Estimates for ideal, clean interfaces

At the ML-r2SCAN+rVV10 level, Tl(0001)/zinc blende-structured BN(110) (remark: this method failed its lab check) shows a work of separation of 0.7 J/m2.
According to ML-r2SCAN+rVV10, hexagonal Cr2AlC(0001) on top of orthorhombic SrH2(100) (remark: this method failed a lab check: work of separation) has a work of separation of 2 J/m2.
At the ML-r2SCAN+rVV10 level, P4/mmm CuAu(110) on P4/nmm HfSiS(001) shows a work of separation of 1 J/m2.
At the ML-r2SCAN+rVV10 level, tetragonal BaWO4(001) on top of rhombohedral NaErS2(10-14) shows a work of separation of 0.8 J/m2.
According to ML-r2SCAN+rVV10, P42/mmc PtS(112) on Pnma Ca2Ge(001) has a work of separation of 2.5 J/m2.
At the ML-r2SCAN+rVV10 level, Im-3m W(100) on P-3m1 Ta2C(01-11) shows a work of separation of 5.5 J/m2.
At the ML-r2SCAN+rVV10 level, Pm-3m NbIr3(100) on I-4 Zr3Te(110) shows a work of separation of 5.9 J/m2.
At the ML-r2SCAN+rVV10 level, F-43m ZrCoBi(110) on I-42d CuBS2(101) shows a work of separation of 1.4 J/m2.
At the ML-r2SCAN+rVV10 level, hexagonal ZrB2(10-11) on top of zircon-type NbBO4(110) (remark: this method failed a lab check: work of separation) shows a work of separation of 1.8 J/m2.
At the ML-r2SCAN+rVV10 level, I41md NbP(101) on Pnma Ni2Si(001) shows a work of separation of 3.4 J/m2.
According to ML-r2SCAN+rVV10, hexagonal Ti2InN(10-10) on top of rutile RuO2(100) has a work of separation of 2.7 J/m2.
At the ML-r2SCAN+rVV10 level, stannite Cu2CdGeTe4(001) on top of tetragonal BaTiO3(100) shows a work of separation of 0.5 J/m2.